| Formula | Symmetry | Case | Functional | Result |
|---|---|---|---|---|
| ScGd2Si6 | P6/mmm | - | ML-DFT (r2SCAN) | plasma frequency ωp 4.8 eV |
| Tl3MnF5 | I4/mcm | - | ML-hybrid DFT (HSE06) | predicted E_gap 3.8 eV |
| LaIr2Zn2(102) slab | P4/nmm | - | ML-r2SCAN+rVV10 | surface energy 1.7 J/m^2 |
| Rh | Fm-3m | dilute Ti solute | ML-DFT (r2SCAN) | ΔH_sol (elemental solute reference) -2.7 eV |